Estimates, from a fitted model

Columns: ML-estimated bandgap [eV]; ML-estimated Debye characteristic temperature [K]; ML-estimated thermal conductivity [W/(cm K)]; ML-estimated static dielectric constant
Cu4P16Sr7: 1.05, 357, 0.0221, 15.6
Ba3N0.7912Br0.1288O0.06Sb: 1.07, 161, 0.0067, 28.2
Ca3Si0.76Ge0.24O: 0.83, 453, 0.0142, 27.9
Br2IK2Na: 5.92, 163, 0.0099, 5.8
RbBaAsS4: 2.93, 183, 0.0099, 9.8
Nd2Sn0.5Ge1.5Se7: 1.41, 211, 0.0069, 15.3
BaNi0.94Pd0.06O2: 1.55, 288, 0.0286, 19.9
Gd0.6Sm1.4SO2: 4.28, 368, 0.0475, 15.4
B0.9PN0.1: 1.52, 742, 0.305, 9.7
Sr8.007Ge2.043Bi7.929Y0.02Se24: 0.70, 192, 0.00469, 52
Ce2NiO6Zn: 2.15, 403, 0.0312, 23.3
monoclinic Br2H4O8Pd (No. 14): 2.33, 237, 0.0157, 5.2
CsLuSe2: 3.13, 198, 0.0171, 11.0
Zn0.8Mn0.2Ga2Se4: 2.41, 252, 0.0282, 10.0
TlHg3P2Br3: 1.91, 125, 0.0050, 17.2
Cd0.81Zn0.19O: 2.51, 354, 0.0413, 18.1